Surrogate-model predictions

surrogate r2SCAN+rVV10 run on film of hexagonal Hf(0001) on rock-salt LaBi(100) finished: interface separation energy = 1.97 J/m2